Approximate values: calculated results with some random noise added.

As for an yttrium atom occupying an aluminum lattice site paired with a zirconium atom occupying an aluminum lattice site (Y_{Al}–Zr_{Al}) in alpha-aluminum(III) oxide, the Eb (positive if bound) for (Y_{Al}-Zr_{Al})⁺¹ formed from Y_{Al}⁰ + Zr_{Al}⁺¹ with approximate HSE06 comes out at 0.28 eV.
This section concerns ruthenium diffusing interstitially in cubic aluminium arsenide (AlAs) (F-43m, zinc-blende, doubly positive) (remark: At the highest saddle the closed shell isn't the lowest electronic state; If the spin changes on the way, to 2 unpaired electrons, the barrier in r2SCAN in the smaller cell could be as low as 2.23 eV; If the spin changes on the way, to 4 unpaired electrons, the barrier in r2SCAN could be as low as 2.14 eV; If the spin changes on the way, to 4 unpaired electrons, the barrier in HSE06 could be as low as 2.14 eV), whose energy barrier for three-dimensional migration in approximate r²SCAN is 2.48 eV.
Approximate HSE06 with spin–orbit coupling puts the barrier height for holes going from GaAs to MgS0.875Se0.0625Te0.0625 for GaAs/MgS0.875Se0.0625Te0.0625 on Ge(110) at 1.82 eV.
If you need the energy barrier for migration along [0 1 0] for antimony diffusing interstitially in monoclinic aluminum(III) oxide (Al2O3) (C2/m, θ-phase, singly negative), approximate HSE06 gives about 0.3 eV.
Density functional theory with approximate HSE06 puts the Eb (positive if bound) for neutral defects for a boron atom occupying a gallium lattice site paired with a manganese atom occupying a gallium lattice site (B_{Ga}–Mn_{Ga}) in wurtzite gallium mononitride at 0.50 eV.
In this work, the E_f^vac for Co migration by the vacancy mechanism in Au (Fm-3m, fcc, on Au's site, paired with a vacancy of Au) at the approximate r²SCAN level is 0.4 eV.
Here the Eb (positive if bound) for (As_{Si}-B_{Si})⁺¹ formed from As_{Si}⁺¹ + B_{Si}⁰ for an arsenic atom occupying a silicon lattice site paired with a boron atom occupying a silicon lattice site (As_{Si}–B_{Si}) in alpha-quartz silicon(IV) oxide (P3_221) is given by approximate PBE0 as 0.1 eV.
